{"formula": "LiPt2Ag3", "sg": "Cmmm", "case": "(110) surface", "xc": "ML-r2SCAN", "work function [eV]": 4.00}
{"formula": "BiSc0.5Al0.5O3/LaIn0.75Al0.25O3 heterojunction, coherently strained to (001)-oriented K0.5Ag0.5TaO3", "xc": "an ML model of a dielectric-dependent hybrid+SOC", "remark": "this method failed a lab check", "E_v(BiAl0.5Sc0.5O3) - E_v(LaAl0.25In0.75O3) [eV]": 0.55}
{"formula": "tetragonal CuDySb2(100)", "sg": "P4/nmm, No. 129", "xc": "ML-r2SCAN+rVV10", "work function [eV]": 4.22}
{"formula": "BaZrO3/LaLu0.75Al0.25O3 heterojunction, coherently strained to (001)-oriented BaZr0.75Sn0.25O3", "xc": "an ML model of a dielectric-dependent hybrid+SOC", "remark": "this method failed a lab check", "E_v(BaZrO3) - E_v(LaAl0.25Lu0.75O3) [eV]": -0.69}